| Formula | Symmetry | Theory | Plasma frequency [eV] |
|---|---|---|---|
| Sb2CoSn6 | Cmmm | ML-r²SCAN | 4.29 |